Output of a DFT surrogate for real and hypothetical materials (not calculations).

Within ML-r²SCAN+rVV10, GaAsSe₂S₂ (P1, #1) is found to have an electron effective mass m* of 0.7 m0. Within ML-r²SCAN+U, Se3(PO4)4 (P21/c) is found to have an electron effective mass m* of 7 m0. C₆H₁₃N₃O₂S (P1̄, #2) was studied in ML-r²SCAN, where its electron effective mass m* equals 6 m0. C₁₀H₄I₂ (P2₁/c, #14) was studied in ML-r²SCAN+rVV10, where its electron effective mass m* equals 3 m0.